Surrogate-model predictions for materials that may not exist.

| crystal | space group | functional | remark | result |
|---|---|---|---|---|
| Cs2CuP | Cmcm | ML-HSE06 | - | electronic part of the relative permittivity (ε_el) 5.69 |
| barium tellurite | P21/m | ML-DD-r2SCANH with spin-orbit coupling | - | predicted E_gap 4.93 eV |
| monolayer PtTe2 on Ru(11-20) | - | ML-r2SCAN+rVV10 | - | work of separation without relaxation 3.17 J/m² |
| O-terminated diamond(100) with an Au5Sn overlayer | - | ML-r2SCAN with HSE06 band edges | this method failed a lab check | E_c − E_F at the interface 2.68 eV |
| Mg6Al4Ge2As3N15 | P1 | ML-r2SCAN+rVV10 | - | static relative permittivity 8.8 |
| CaF2(111)–Tl(0001) interface | - | ML-r2SCAN+rVV10 | this method failed a lab check | work of separation 0.28 J/m² |
| SrLaAsS | R3m | ML-r2SCAN+rVV10 | - | electron effective mass 0.37 m₀ |
| RbBiGeS4 | P-1 | ML-r2SCAN+rVV10 | - | electron effective mass 0.73 m₀ |